Estimates for ideal, clean interfaces

Task: estimate the ML-r²SCAN+rVV10 result for a film of Ag(111) on niobium monoxide-type NbO(110) (remark: this method has passed no lab check, and failed one on pairs that react).
Answer: work of separation 2.11 J m⁻²

Q: What does ML-r²SCAN+rVV10 give for the tetragonal TiAlN2(110) [rock salt (100)]/hexagonal PdTe(10-11) interface?
A: The work of separation is 1.29 J m⁻².

Task: estimate the ML-r²SCAN+rVV10 result for the hexagonal Zr3Al3C5(0001)/D03 Fe3Si(111) interface.
Answer: work of separation 3.22 J m⁻²

Task: estimate the ML-r²SCAN+rVV10 result for the tetragonal Zr3Si(100)/C15 HfMo2(100) interface.
Answer: work of separation 4.54 J m⁻²

Task: estimate the ML-r²SCAN+rVV10 result for the cubic ScPd3(100)/rutile RuO2(110) interface.
Answer: work of separation 3.49 J m⁻²

Q: What does ML-r²SCAN+rVV10 give for the cuprite Cu2O(110)/olivine-type BeAl2O4(010) interface?
A: The work of separation is 1.36 J m⁻².

Task: estimate the ML-r²SCAN+rVV10 result for the rhombohedral LiRhO2(0001)/orthorhombic LaGaO3(110) interface.
Answer: work of separation 1.31 J m⁻²

Q: What does ML-r²SCAN+rVV10 give for the β-WP2(021)/antifluorite Mg2Si(111) interface (remark: this method failed a lab check: work of separation)?
A: The work of separation is 1.19 J m⁻².